compound & functional & remark & E$_{c}$ − E$_{F}$ at the interface [eV] \\
\hline
MoTe$_{2}$ monolayer/Au(100) & ML-r2SCAN+rVV10 with HSE06 band edges & this method failed a lab check & 0.65 \\
GeS monolayer/As(01$\bar{1}$2) & ML-r2SCAN+rVV10 with HSE06 band edges & this method failed a lab check & 1.30 \\
monolayer PtSe2 on Hf(10-10) & ML-r2SCAN+rVV10 with HSE06 band edges & this method failed a lab check & 1.69 \\
MoSe$_{2}$ monolayer/Pb(111) & ML-r2SCAN+rVV10 with HSE06 band edges & this method failed a lab check & 0.48 \\
GaS monolayer/Mo(110) & ML-r2SCAN+rVV10 with HSE06 band edges & this method failed a lab check & 0.82 \\
MoSSe monolayer (S side down)/In(101) & ML-r2SCAN+rVV10 with HSE06 band edges & this method failed a lab check & 0.18 \\
monolayer PdSe2 on Ir(110) & ML-r2SCAN+rVV10 with HSE06 band edges & this method failed a lab check & 1.04 \\
monolayer TiS3 on Ni(111) & ML-r2SCAN+rVV10 with HSE06 band edges & this method failed a lab check & 0.19 \\
GaS monolayer/Os(0001) & ML-r2SCAN+rVV10 with HSE06 band edges & this method failed a lab check & 0.78 \\
WSSe monolayer (S side down)/IrTe$_{2}$ & ML-r2SCAN+rVV10 with HSE06 band edges & this method failed a lab check & 0.85 \\
monolayer BiOBr on AuIn2(111) & ML-r2SCAN+rVV10 with HSE06 band edges & this method failed a lab check & -0.41 \\
GeSe monolayer/ZrSiS & ML-r2SCAN+rVV10 with HSE06 band edges & this method failed a lab check & 1.45 \\
HfS$_{2}$ monolayer/Rh(111) & ML-r2SCAN+rVV10 with HSE06 band edges & this method failed a lab check & 0.55 \\
PbI$_{2}$ monolayer/Sn(100) & ML-r2SCAN+rVV10 with HSE06 band edges & this method failed a lab check & -0.06 \\
α-In$_{2}$Se$_{3}$ monolayer (tetrahedral In down)/CoSi$_{2}$(110) & ML-r2SCAN+rVV10 with HSE06 band edges & this method failed a lab check & 0.42 \\
MoSi$_{2}$N$_{4}$ monolayer/ZrN(100) & ML-r2SCAN+rVV10 with HSE06 band edges & this method failed a lab check & -0.14 \\
monolayer HfS2 on Pb(111) & ML-r2SCAN+rVV10 with HSE06 band edges & this method failed a lab check & 0.25 \\
monolayer phosphorene on Ir(100) & ML-r2SCAN+rVV10 with HSE06 band edges & this method failed a lab check & 0.28 \\
SnS$_{2}$ monolayer/1T-TaSe$_{2}$ & ML-r2SCAN+rVV10 with HSE06 band edges & this method failed a lab check & 0.28 \\
WSe$_{2}$ monolayer/NbSe$_{2}$ & ML-r2SCAN+rVV10 with HSE06 band edges & this method failed a lab check & 1.85 \\
GaSe monolayer/Ag(111) & ML-r2SCAN+rVV10 with HSE06 band edges & this method failed a lab check & 0.59 \\
PdS$_{2}$ monolayer/Ir(110) & ML-r2SCAN+rVV10 with HSE06 band edges & this method failed a lab check & 0.84 \\
MoS$_{2}$ monolayer/Cd(10$\bar{1}$0) & ML-r2SCAN+rVV10 with HSE06 band edges & this method failed a lab check & 0.35 \\
GaSe monolayer/Y(0001) & ML-r2SCAN+rVV10 with HSE06 band edges & this method failed a lab check & 1.60 \\